Estimated by a model fitted to DFT

## hexagonal La2O3 (P-3m1), nearest-neighbor pair of a vacant O site and a Li atom occupying a La site
ML-HSE06 results
remark: shallow levels aren't counted
position of the -1/-2 level above the VBM: 4.69 eV

## SnO2, interstitial C carrying total charge -2, rutile
ML-estimated r2SCAN results
hopping barrier for long-range diffusion: 1.75 eV

## Al2O3 (C2/m), As migration by the interstitial mechanism, θ-phase, charge +5
ML-r2SCAN results
long-range migration barrier: 2.18 eV

## wurtzite ZnO (P63mc), Fe replacing a Zn atom paired with a missing O atom
surrogate HSE06 results
remark: shallow levels aren't counted
position of the +3/+2 level above the VBM: 0.45 eV

## rock-salt MgO, O on Mg's site next to Re on Mg's site
ML-HSE06 results
binding energy, neutral complex from neutral partners: 2.56 eV

## wurtzite GaN, nearest-neighbor pair of a gallium interstitial and yttrium at a gallium site
ML-estimated HSE06 results
reaction energy gain for Y_Ga(0) + Ga_i(+1) → Y_Ga–Ga_i(+1): 0.36 eV

## β-Si3N4, Sn_Si substitutional defect in the first coordination shell of K at a site normally held by Si
surrogate HSE06 results
energy lowering upon pairing, K_Si(-3) + Sn_Si(0) → K_Si–Sn_Si(-3): 0.08 eV

## Hf0.5Zr0.5O2 in hafnia's polar orthorhombic form, with Hf and Zr in alternate (001) planes, Mn substituting for Zr next to a Be atom at an interstitial site
ML-HSE06 results
remark: shallow levels aren't counted
E(0/-1) − E_VBM: 3.87 eV

## SiGe, ordered as zinc blende (the real alloy is random), one Fe atom in an interstitial position next to a vacancy left by a missing Ge atom
surrogate HSE06 results
binding energy (positive if they attract) (v_Ge(0) + Fe_i(+1) → v_Ge–Fe_i(+1)): 1.41 eV

## baddeleyite (ZrO2), Se on O's site next to Sr on Zr's site
estimated HSE06 results
association energy for Se_O(+2) + Sr_Zr(-2) → Se_O–Sr_Zr(0): 1.45 eV

## wurtzite AlN, Fe occupying one Al site immediately neighbouring the N interstitial
ML-HSE06 results
binding energy (positive if they attract) (Fe_Al(0) + N_i(0) → Fe_Al–N_i(0)): 1.14 eV

## h-BN (P63/mmc), single Se atom replacing N and the B interstitial side by side
ML-estimated HSE06 results
remark: shallow levels aren't counted
transition level below conduction band (0/-1): 1.41 eV

## monoclinic HfO2, extra, interstitial nickel atom beside an extra, interstitial lithium atom
ML-predicted HSE06 results
binding energy (positive if they attract) (Fermi level at the host's own trapped hole's level): -0.56 eV

## ZrN, Ru_N bound to a nearest-neighbour N vacancy, rock-salt
ML-estimated r2SCAN results
activation energy for migration: 4.31 eV

## GaP, +1 state of interstitial F atoms, zinc-blende
ML-predicted HSE06 results
energy barrier for diffusion (excluding formation): 1.96 eV

## ZrSiO4, Ta atom at an interstitial site [+5], zircon-type
estimated HSE06 results
migration barrier: 1.59 eV

## cuprite Cu2O, one As atom in place of a host Cu atom as a nearest neighbour of the F-on-O substitution
ML-HSE06 results
remark: shallow levels aren't counted
+1/0 thermodynamic level (from VBM): 1.32 eV

## crystalline InGaZnO4, with Ga and Zn ordered in rows, Ca_In substitutional defect immediately neighbouring substitutional Ga on the Zn site
ML-estimated HSE06 results
binding energy (positive if they attract) (Ca_In(0) + Ga_Zn(+1) → Ca_In–Ga_Zn(+1)): 0.05 eV

## WSe2, Ba_int with charge +2, bulk 2H
estimated r2SCAN results
diffusion barrier: 1.68 eV

## zinc-blende GaAs, nearest-neighbor pair of a vacancy on the As site and a K_Ga substitution
ML-HSE06 results
remark: shallow levels aren't counted
transition level above valence band (+1/-1): 0.61 eV

## SiC (F-43m), As on the C site paired with a C vacancy in the 0 charge state, 3C
ML-r2SCAN results
migration enthalpy: 4.39 eV

## silicon, Ge_Si-Mn_i complex
ML-HSE06 results
remark: shallow levels aren't counted
distance of the +2/+1 level below the conduction band: 0.8 eV

## ZnS, interstitially diffusing Al, q = -1, zinc-blende
ML-predicted r2SCAN results
migration energy: 1.07 eV

## beta-Ga$_2$O$_3$ (#12), vanadium interstitial neighboring a lithium interstitial
ML-HSE06 hybrid DFT results
binding energy ((Li$_{i}$–vanadium$_{i}$)$^{3+}$ formed from Li$_{i}^{+}$ + vanadium$_{i}^{2+}$, isolated defects minus complex): -0.58 eV

## zinc-blende InP, N at a site normally held by P paired with B occupying one In site at nearest-neighbour distance
ML-predicted HSE06 results
binding energy (positive if they attract) (Fermi level at the conduction band's bottom): -0.3 eV

## YF3, S_F + V_F complex [+2], orthorhombic
ML-estimated r2SCAN results
diffusion barrier: 1.71 eV

## rhombohedral LaAlO3, C on La's site next to Si on Al's site
ML-estimated HSE06 results
remark: shallow levels aren't counted
+3/+2 ionization level above the VBM: 0.26 eV

## α-quartz SiO2 (P3221), Hf_Si-Se_O complex
ML-predicted HSE06 results
remark: shallow levels aren't counted
+2/+1 charge-state transition energy above the VBM: 1.34 eV

## CuAu-I ordered InGaAs2, complex of substitutional Mn on the Ga site and the Ga-on-In substitution at nearest-neighbour separation, an ordered alloy
estimated HSE06 results
reaction energy gain for Ga_In(0) + Mn_Ga(0) → Ga_In–Mn_Ga(0): 0.08 eV

## cubic Y2O3 (Ia-3), Al occupying one Y site adjacent to an extra K atom between lattice sites
surrogate HSE06 results
remark: shallow levels aren't counted
+2/+1 level relative to the VBM: 0.7 eV

## C, Sr on C moving with a neighbouring V_C in the +2 charge state, diamond-cubic
estimated r2SCAN results
migration barrier: 8.22 eV

## germanium, complex of Al substituting for Ge and a single C interstitial at nearest-neighbour separation
ML-predicted HSE06 results
defect-pair binding energy for Al_Ge(-1) + C_i(0) → Al_Ge–C_i(-1): 0.61 eV